Machine-learning estimates, not calculations

With estimated HSE06, we obtain for Cd occupying one Hf site directly beside the O_i defect in monoclinic HfO2 (remark: shallow levels aren't counted) a position of the -2/-4 level above the VBM of 2.95 eV.
Calculations on In_i^+1 in SiC (P63mc) (4H) with ML-estimated r2SCAN yield a long-range migration barrier of 1.72 eV.